These calculated values have been blurred a little, so none is exact.

Approximate HSE06 | As_{i} diffusion in bulk 2H-MoS2 (P6_3/mmc, 1+ charge state, unpaired electrons: 2) (remark: r2SCAN's barrier changed by -0.21 eV from the smaller supercell to the larger, so it may not be converged in the cell's size; If the spin changes on the way, to 0 unpaired electrons, the barrier in r2SCAN could be as low as 0.26 eV; If the spin changes on the way, to 0 unpaired electrons, the barrier in HSE06 could be as low as 0.18 eV) | barrier to migration along the (0 0 1) plane | 0.70 eV
At the approximate HSE06 level, the E_CBM - E(3+/+) for a vacant O site paired with H in an interstitial position in quartz-type GeO2 (remark: v_O–H_i(+3) may not be converged) is about 4.39 eV.
The ΔEm for 3D migration obtained with approximate r2SCAN for Co_{i} diffusion in GaAs (1+ charge state, unpaired electrons: 2) (remark: The search reached its limit of time before it had tried every likely hop, so a lower path is likelier than usual) is about 0.18 eV.
The approximate HSE06 prediction for the association energy ((C_{O}–Cl_{O}) (q = +3) formed from C_{O} (q = +2) + Cl_{O} (q = +1), positive = bound) of a substitutional C impurity at the O site paired with a substitutional Cl impurity at the O site in monoclinic ZrO2 (P2_1/c) (remark: a level of C_O–Cl_O may be missing) is about 0.8 eV.
The entry for Nb on Ti's site next to a vacancy of O in anatase TiO2 (I41/amd) records the approximate HSE06 association energy (neutral pair from neutral constituents, positive = bound) as -0.6 eV.
Going by approximate r2SCAN, the ΔEm for 3D migration for vacancy-assisted diffusion of substitutional Sb on Si sites in Si (1- charge state) should be about 0.84 eV.
Method: approximate HSE06; property: association energy (EF at the VBM, positive = bound); structure: B on Si's site next to a vacancy of O in Si2N2O (Cmc21); value: about 3.0 eV.
With the approximate HSE06 functional, the E(0/2−) - E_VBM for O on N's site next to interstitial N in wurtzite GaN (P63mc) (remark: O_N–N_i(-2) has rearranged away from the named sites) works out to about 3.4 eV.
Note on C on Si's site next to Ga on Si's site in 4H-SiC (P63mc): association energy (EF at the VBM, positive = bound) with approximate HSE06 is about 0.32 eV.
With approximate HSE06, the association energy ((P_{Si}–P_{Si}) (q = -6) formed from P_{Si} (q = -3) + P_{Si} (q = -3), positive = bound) for a substitutional P impurity at the Si site paired with a substitutional P impurity at the Si site in hafnon (HfSiO4) (remark: some electrons of P_Si–P_Si(-6) may be the host's own; P_Si–P_Si(-6) may not be converged; the host may rearrange around P_Si–P_Si(-6); some electrons of P_Si(-3) may be the host's own) is about -0.4 eV.
For the metastable E_CBM - E(4+/3+) for a substitutional C impurity at the O site paired with a substitutional Fe impurity at the Ga site in monoclinic Ga2O3, the approximate HSE06 value is 3.23 eV.
The energy at the top of the highest solute-atom jump that approximate r2SCAN assigns to vacancy-assisted diffusion of substitutional Al on Zr sites in rock-salt ZrN (Fm-3m) (remark: The lowest form has the vacancy as far from the guest as the definition allows, so they may repel, and be kept together only by the definition) is 2.22 eV.
The predicted valence band offset Ev(LaOCl) − Ev(PbO) for monolayer PbO stacked on monolayer LaOCl (remark: this method failed a lab check: barrier for holes), using approximate r2SCAN+rVV10 with HSE06 band edges, is -2.6 eV.
Entry for F migration by the interstitial mechanism in HfSiO4 (I41/amd, zircon-type, charge +1): approximate HSE06 energy barrier for migration along [1 0 0] = 2.65 eV.
For the association energy (neutral pair from neutral constituents, positive = bound) for a substitutional P impurity at the Si site paired with a substitutional Y impurity at the Hf site in zircon-type HfSiO4, the approximate HSE06 value is about 6.4 eV.
